Machine-learning estimates for real and hypothetical materials (not simulated directly):

compound & symmetry & functional & result \\
\hline
Sc$_8$Te$_7$Pd$_8$F & Fm$\bar{3}$m, No. 225 & ML-DFT (r2SCAN) & predicted energy gap including spin-orbit interaction 0.0 eV \\
YAlO$_3$(001) on top of ferroelectric orthorhombic HfO$_2$(110), lattice match 2 & - & ML-r2SCAN+rVV10 & interface dipole barrier 0.4 eV \\
Sr8Ga3CoSb4O24 & P212121 & ML-DFT (r2SCAN) & average phonon frequency ⟨ω⟩ 319 cm-1 \\
LaCo$_3$ & Imma, No. 74 & ML-DFT (r2SCAN) & single-crystal elastic constant C12 74 GPa \\